compound; symmetry; functional; ρ0λ product [×10⁻¹⁶ Ω m²]
La3Mg7Cu4; C2/m; ML-r2SCAN; 20
tetragonal NbZn₅Pd₁₂RhC₃; #123; ML-r2SCAN; 21
CsSc10Te12; P-3; ML-r2SCAN; 42
tetragonal Y₂Cu₃AlSc₄; #115; ML-r2SCAN; 23
trigonal Mg₃B₄O; #164; ML-r²SCAN+rVV10; 17
rhombohedral Y₈WN₃S₃; #166; ML-r2SCAN; 32
tetragonal LaZrSi₃; #107; ML-r2SCAN; 20
tetragonal Fe₈Co₂Ni₂Mo₃; #140; ML-r2SCAN; 15
trigonal YCu₂Pt; #164; ML-r2SCAN; 15
tetragonal Ta₁₄V; #136; ML-r2SCAN; 27
RhGaIn; I4mm; ML-r2SCAN; 13
orthorhombic LaVGa₂NiAu; #63; ML-r2SCAN; 28
Mg3RhSn; Pmmn; ML-r2SCAN; 15
cubic TiCu₂Au; #216; ML-r2SCAN; 12
Ba2Cu3RhP4; P-4m2; ML-r2SCAN; 16
trigonal NbCrAs₂; #164; ML-r2SCAN; 38
monoclinic La₈PdW₂; #12; ML-r2SCAN; 27
monoclinic Nb₄CoAlO₂; #5; ML-r2SCAN; 33
rhombohedral SrPd₃Bi₂; #160; ML-r²SCAN+rVV10; 18
La9YAl2Zn7Ir9; Cmcm; ML-r2SCAN; 29
hexagonal Y₁₂Zr₆AlZn₂Sn₆; #189; ML-r2SCAN; 38
orthorhombic HfMgPt₆; #55; ML-r2SCAN; 12
Y3Zr4AlGe3Sb; Pm; ML-r2SCAN; 29
trigonal CaAg₈Te₁₆; #164; ML-r²SCAN+rVV10; 22
orthorhombic La₃Y₄In₄; #71; ML-r2SCAN; 41
tetragonal IrNi; #139; ML-r2SCAN; 7
tetragonal Sr₂Ir₃RhW₄; #115; ML-r2SCAN; 17
monoclinic Mg₂LaBi; #11; ML-r²SCAN+rVV10; 37
HfAlGa7Ru2; I4/mmm; ML-r2SCAN; 23
tetragonal BeAu₄; #139; ML-r2SCAN; 10
tetragonal BiFeO₄; #109; ML-r2SCAN; 362
tetragonal BaAg₂AuGe; #107; ML-r2SCAN; 19